# Properties predicted by machine learning for known or invented materials

Within ML-r2SCAN+rVV10 with HSE06 band edges, the ZrAl<sub>3</sub>(001) (I4/mmm)/KMgF<sub>3</sub>(100) (Pm-3m) interface (remark: this method failed a lab check) is found to have a Schottky barrier to the conduction band of 3.21 eV.

the MgAu(100) (Pm-3m)/YTaO<sub>4</sub>(001) (P2/c) interface was studied in ML-r2SCAN+rVV10 with HSE06 band edges (remark: this method failed a lab check), where its Schottky barrier to the conduction band equals 0.59 eV.